Values estimated by a neural network for materials that may not exist:

We ran ML-r²SCAN on CuAg7Pt6 (space group Amm2, no. 38) and found that its hyperbolic bandwidth is 0.000 eV. We ran ML-r²SCAN on Y2PtAs (space group Amm2, no. 38) and found that its hyperbolic bandwidth is 0.222 eV. When Ag2Cd3Al (space group P63/mmc) is calculated with ML-r2SCAN+rVV10, the hyperbolic bandwidth is 0.000 eV. We ran ML-r²SCAN on SrFeCoN2 (space group I-4m2) and found that its hyperbolic bandwidth is 0.000 eV.